ML-r²SCAN predicts that Ta2WIr9 (R-3m) has a DOS at EF with SOC of 0.390 per eV per atom.

ML-r²SCAN gives Ti4C2SeS (P-6m2, no. 187) an electronic DOS at the Fermi energy of 0.223 per eV per atom.

ML-r²SCAN gives Mg2Pd4InSn (P1, no. 1) an interband part of Im ε(ω) at a photon energy of 0.75 eV of 29.8.

ML-r²SCAN predicts that TiMnCoGe (F-43m, no. 216) has a transverse sound velocity of 4.08 km s⁻¹.

ML-r²SCAN predicts that N3Cu5 (Pmmm, no. 47) has a magnetic moment per atom of 0.001 μB per atom.

ML-r²SCAN predicts that Be3NbSn2C2 (P3m1) has a dip reflectance of 45.7 %.

ML-r²SCAN predicts that Cu3MnZn (P2_1/m, no. 11) has a crystallographic density Dx of 8.32 g/cm^3.

ML-r²SCAN+rVV10 gives a film of rhodium silicide (100) on ruthenium dioxide (110), fit 2 a Φ(film) − Φ(substrate) of -0.87 eV.